R-3 MnTiO3(01-12) on F-43m InP(100) by ML-r²SCAN+rVV10 (remark: this method failed a lab check) => W_sep 0.96 J/m2
amorphous 66SiO2-34WO3 (mol%) by ML-r²SCAN (remark: a learned potential made the glass) => ε(0) 5.57